Learned estimates of DFT results (not first-principles results)

ML-DFT-r2SCAN gives Cu56P21Si23 glass (remark: a learned potential made the glass) a gravimetric density of 5.63 g/cm3.
ML-DFT-r2SCAN predicts that YCo2Si4 [R-3m] has an E_f of -0.55 eV per atom.
ML-r2SCAN with hybrid band edges predicts that the Si–amorphous Ga0.8Zn0.2O1.4 interface (remark: a learned potential made the glass; this method failed a lab check) has an electron barrier height of -0.63 eV.
ML-r2SCAN with HSE06 band edges predicts that Si vacancy in Si2OSeS2 [P-4n2] (remark: further charges may be stable) has an acceptor ionization energy (0/-1) of 1.62 eV.
ML-r2SCAN+rVV10 gives Fe (110) on LaGaO3 (010) (orthorhombic perovskite type) (remark: this method failed a lab check) an interfacial work of separation of 2.73 J/m2.
ML-r2SCAN+rVV10 predicts that ScInS2 [P21/m] (at T = 300 K) has an isotope-pure lattice thermal conductivity (LTC) of 1.27 W m-1 K-1.
ML-DFT-r2SCAN predicts that amorphous Si71Al22Ti7 oxide (remark: a learned potential made the glass) has an estimated bandgap with tail states of 3.37 eV.
ML-DFT-r2SCAN predicts that the Co–Pd exchange defect in PdCo [Pm-3m] (charge: 0) has a formation energy of a close antisite pair of 0.33 eV.
an ML model of a learned potential gives As37Ga28Se35 glass a specific mass of 4.62 g/cm3.
ML-DFT-r2SCAN predicts that Ho2Mg2Zn3In2Ir3 [Fmmm] has a ρ(300 K) of 34.4 μΩ·cm.
ML-r2SCAN+rVV10 predicts that TiO2 (101) (I41/amd) with a NbPd3 (001) (I4/mmm) overlayer, coincidence cell 3 (remark: this method failed a lab check) has an interfacial work of separation of 2.06 J/m2.
ML-DFT-r2SCAN predicts that the (111) surface of Li4Mg3Si3 [Im-3m] has an E_surf of 0.63 J/m2.